Neural-network predictions (not calculations):

[ML-r²SCAN] F in Ta at 500 K: free energy of grain boundary segregation = -1.46 eV
[ML-r²SCAN] Li dissolved in W at 600 K: free energy of grain boundary segregation = -0.83 eV
[ML-r²SCAN] I dissolved in Pt at 400 K: free energy of grain boundary segregation = -1.11 eV
[ML-r²SCAN] Pt in Au at 600 K: free energy of grain boundary segregation = -0.06 eV